formula & space group & system & theory & remark & result \\
\hline
Al2SF4 & P42/n & - & an ML model of an optimally tuned hybrid with spin-orbit coupling & - & predicted band-gap energy 7.4 eV \\
Y5Sn3/ZnS (001) interface & - & - & ML-r²SCAN with HSE06 band edges & this method failed a lab check & electron injection barrier 0.8 eV \\
BSi3C3N & R3m & (11-20) surface & ML-r²SCAN & - & E_vac − E_VBM 5.4 eV \\
(110) monoclinic Mg3TeO6 surface & P2_1/c & - & ML-r²SCAN+rVV10 & - & E_vac − E_VBM 6.1 eV \\